{"compound": "PdAg5", "space_group": "Cmmm", "method": "ML-r2SCAN", "K_0 [GPa]": 116}
{"compound": "BaCaO7Ta2", "space_group": "P-1", "method": "ML-r2SCAN", "K_0 [GPa]": 103}
{"compound": "Ge2TeS3", "space_group": "P21", "method": "ML-r2SCAN+rVV10", "K_0 [GPa]": 18.0}
{"compound": "B2PrPt2S", "space_group": "I4/mmm", "method": "ML-r2SCAN+rVV10", "K_0 [GPa]": 158}
{"compound": "FeHf3O10Ta", "space_group": "Fdd2", "method": "ML-r2SCAN+U", "K_0 [GPa]": 211}
{"compound": "SbAs3", "space_group": "R3m", "method": "ML-r2SCAN+rVV10", "K_0 [GPa]": 35.6}
{"compound": "Ca5Fe5Ta2V3", "space_group": "F-43m", "method": "ML-r2SCAN", "K_0 [GPa]": 59}
{"compound": "HfN8Nb4Sc3", "space_group": "R-3m", "method": "ML-r2SCAN", "K_0 [GPa]": 277}
{"compound": "Tc4UZr3", "space_group": "Pmmm", "method": "ML-PBEsol", "K_0 [GPa]": 189}
{"compound": "O6Ra2TaV", "space_group": "P1", "method": "ML-r2SCAN", "K_0 [GPa]": 140}
{"compound": "Ca21Rh8Sc3Sn40", "space_group": "Pm", "method": "ML-r2SCAN", "K_0 [GPa]": 54}
{"compound": "Cu2SbTe2", "space_group": "R-3m", "method": "ML-r2SCAN", "K_0 [GPa]": 50.2}
{"compound": "CuGeAsTe", "space_group": "Pca21", "method": "ML-r2SCAN+rVV10", "K_0 [GPa]": 64}
{"compound": "CaSi2Sr2", "space_group": "P-3m1", "method": "ML-PBEsol", "K_0 [GPa]": 33.2}
{"compound": "Ag2Ga3Pt3SrZr3", "space_group": "R3m", "method": "ML-r2SCAN", "K_0 [GPa]": 108}
{"compound": "Mg3RuZn8", "space_group": "P3m1", "method": "ML-r2SCAN", "K_0 [GPa]": 97}
{"compound": "chromium titanium aluminum carbide", "space_group": "P63/mmc", "method": "ML-r2SCAN", "K_0 [GPa]": 171}
{"compound": "FLa4N3", "space_group": "Pm-3m", "method": "ML-r2SCAN", "K_0 [GPa]": 120}
{"compound": "PtSr3", "space_group": "P4/mmm", "method": "ML-r2SCAN", "K_0 [GPa]": 21.4}
{"compound": "AsLaOOs", "space_group": "P4/nmm", "method": "ML-r2SCAN", "K_0 [GPa]": 109}
{"compound": "AgLuNi4", "space_group": "F-43m", "method": "ML-r2SCAN", "K_0 [GPa]": 158}
{"compound": "C6H7N5O4S", "space_group": "P-1", "method": "ML-r2SCAN+rVV10", "K_0 [GPa]": 15.2}
{"compound": "Al4Pt4Ta5Y2Zn", "space_group": "Cm", "method": "ML-r2SCAN", "K_0 [GPa]": 161}
{"compound": "Ni3Y2Zn", "space_group": "R-3m", "method": "ML-r2SCAN", "K_0 [GPa]": 114}
{"compound": "C9H8O4S", "space_group": "P-1", "method": "ML-r2SCAN+rVV10", "K_0 [GPa]": 14.1}
{"compound": "ZrVAl4", "space_group": "F-43m", "method": "ML-r2SCAN", "K_0 [GPa]": 115}
{"compound": "SrSbSe2F", "space_group": "P4/nmm", "method": "ML-r2SCAN", "K_0 [GPa]": 45.3}
{"compound": "Ba2Mo2P5Pt2", "space_group": "Pmm2", "method": "ML-r2SCAN", "K_0 [GPa]": 95}
{"compound": "Cu5DyGe20La6", "space_group": "Amm2", "method": "ML-r2SCAN", "K_0 [GPa]": 83}
{"compound": "Cu2In3LaO8", "space_group": "P321", "method": "ML-r2SCAN", "K_0 [GPa]": 149}
{"compound": "Al6CsO18Sr6Ta", "space_group": "C2", "method": "ML-r2SCAN", "K_0 [GPa]": 85}
{"compound": "CrLi4NbO12W2", "space_group": "P1", "method": "ML-r2SCAN+U", "K_0 [GPa]": 142}